ML-r2SCAN meta-GGA gives orthorhombic MgGe5 (space group Cmmm) a plasma frequency of 5.86 eV.
ML-r2SCAN meta-GGA gives hexagonal ThIrGe(11-20) surface (space group P6_3/mmc) a work function of 3.77 eV.
ML-r²SCAN+U predicts that monoclinic SrNi2F8 (space group C2) has a bulk modulus of 55 GPa.
ML-BEEF-vdW, on RPBE's structures gives the (51-1) surface of Y8Ag2Zn (space group C2/m) an adsorption energy of F by BEEF-vdW of -3.19 eV.
ML-HSE06 hybrid DFT predicts that orthorhombic NaLi2BTe3 (space group Pmmn) has a predicted band gap of 2.13 eV.
ML-r²SCAN with HSE06's shift predicts that amorphous Zr0.5S0.27Sb0.13Te0.1 (remark: a learned potential made the glass; this method failed a lab check) has a predicted Tauc gap of 2.19 eV.
ML-r²SCAN+rVV10 predicts that a single manganese impurity atom in rhombohedral As (space group R-3m) has a heat of solution from its element of 0.26 eV.
ML-r²SCAN+rVV10 gives the interface between Ag (111) and YTaO4 (010) (M′-fergusonite type) (remark: this method failed a lab check) a work of separation of 0.52 J/m².